Neither calculated nor measured, every value below is a machine-learned model's estimate of what the named method would find. Some random noise has been added.

For the interstitial trapping energy for an interstitial C atom added to a vacancy with one Sn on neighbouring lattice sites in Ge (Fd-3m) (remark: all defects neutral), the surrogate HSE06 value is about 4.3 eV.
The cumulative binding energy that surrogate HSE06 assigns to a vacancy whose nearest neighbours include one Sb and three N in Si (remark: all defects neutral) is 9.39 eV.
The surrogate HSE06 functional places the binding energy for the 1NN complex of F substituting for Ge with Cu at a site normally held by Ge in Ge (Fd-3m) (remark: all defects neutral) at 1.5 eV.
Estimated incremental interstitial binding energy for Cr at an interstitial site attached to a dopant-vacancy complex of composition Sb4V in Si (remark: all defects neutral) (surrogate HSE06): 1.79 eV.
The short answer is that the surrogate HSE06 trap binding energy (last interstitial only, all species neutral, positive if trapped) for the O_i defect added to a cluster of four Te substituted next to a vacancy in Si is 0.8 eV.
